# Neural-network predictions for materials that may not exist

With ML-GW (G0W0 from r2SCAN), we obtain for BaMgSnGeSe₆ (Cmc2₁) a predicted energy gap of 1.9 eV. With ML-HSE06 hybrid DFT, we obtain for KAsO₃ (Pnma) a predicted energy gap of 5.2 eV. With ML-HSE06 hybrid DFT, we obtain for the titanium ruthenium oxide TiRuO₄ (I4₁md) a predicted energy gap of 1.5 eV. Calculations on CeLi₂TeO₆ (R-3) with ML-HSE06 hybrid DFT yield a predicted energy gap of 3.7 eV. With ML-HSE06 hybrid DFT, we obtain for Cs₄As₂Te₉ (C2/c) a predicted energy gap of 1.2 eV. Calculations on Y7Tm2Bi7S24 (P4/mnc) with ML-HSE06+D3 (remark: 4f levels left out) yield a predicted energy gap of 1.8 eV. Calculations on GeN₂S₂O₈F₆ (C2/m) with ML-evGW0 yield a predicted energy gap of 6.9 eV. With ML-HSE06 hybrid DFT, we obtain for the strontium bismuth telluride Sr₉Bi₂Te₆ (Cmcm) a predicted energy gap of 1.3 eV. Calculations on InTi2O5 (P2/m) with ML-HSE06 hybrid DFT yield a predicted energy gap of 2.6 eV. With ML-HSE06 hybrid DFT, we obtain for Fr₄Na₂EuGdBr₁₂ (Fm-3m) a predicted energy gap of 1.9 eV. With ML-HSE06 hybrid DFT, we obtain for Ni₂Co₃Mn₄Sn intermetallic (R3m) a predicted energy gap of 0.0 eV. With ML-HSE06 hybrid DFT, we obtain for La3Ni2O7 (I4/mmm) a predicted energy gap of 0.0 eV. With ML-HSE06 hybrid DFT, we obtain for Cs₂Mg₂NP (P4mm) a predicted energy gap of 1.8 eV. With ML-G0W0 with spin-orbit coupling, we obtain for FrInO2 (R-3m) a predicted energy gap of 3.1 eV. With ML-HSE06 hybrid DFT, we obtain for Si₆Ge₁₈O₄₇ (P-31m) a predicted energy gap of 4.3 eV. With ML-HSE06 hybrid DFT, we obtain for Sr₈Bi₄OF₂ (I4/mmm) a predicted energy gap of 1.3 eV.